# Surrogate-model predictions for materials that may not exist (not simulated directly)

Calculations on orthorhombic Fr$_3$ScTe$_3$ (No. 64) with ML-r2SCAN yield a r2SCAN electronic dielectric constant of 4.11. Calculations on Ba2Ge3O8 (P1) with ML-HSE06 yield a clamped-ion dielectric permittivity ε(∞) of 2.83. Calculations on triclinic Na$_7$Ti$_{13}$Se$_3$O$_{29}$ (No. 2) with ML-r2SCAN yield a clamped-ion dielectric permittivity ε(∞) of 4.69. With ML-r2SCAN, we obtain for orthorhombic SrUO$_4$ a clamped-ion dielectric permittivity ε(∞) of 4.35.